glassy As35Sb9Te56 / an ML model of a learned potential / density ρ 5.57 g/cm^3